Within ML-r2SCAN meta-GGA, a stack with a mixed oxide of polonium (75%) and technetium (25%) between amorphous SiO2 and amorphous HfO2 (remark: a learned potential made the glass; this method failed a lab check; the HfO2 is largely crystalline) is found to have a threshold shift of -0.75 V.
Within ML-r2SCAN+rVV10, amorphous 48.4SiO2-41.8ZrO2-9.9Al2O3 (mol%) (remark: a learned potential made the glass) is found to have a formation energy of -3.2 eV/atom.
Within ML-r2SCAN meta-GGA, Y3IrGe3 (C2/m) is found to have a plasma frequency of 2.4 eV.
BaSc2Hf4S12 (Cmcm) was studied in ML-r2SCAN+rVV10, where its predicted band gap equals 1.7 eV.
Ca3GeO (R-3) was studied in ML-r2SCAN+rVV10, where its formation energy equals -1.7 eV/atom.
amorphous 55.8ZrO2-19Al2O3-17La2O3-8.2SiO2 (mol%) was studied in ML-r2SCAN+rVV10 (remark: a learned potential made the glass), where its formation energy equals -3.6 eV/atom.
Within an ML model of a dielectric-dependent hybrid with spin–orbit coupling, β-Al0.25In0.5Ga1.25O3/β-Al0.25Ga1.75O3, strained to β-Ga2O3 (001) (remark: this method failed a lab check) is found to have an electron barrier from the first layer into the second of 0.4 eV.
Y2MgGeC (P4/mmm) was studied in ML-r2SCAN meta-GGA, where its bulk modulus equals 91 GPa.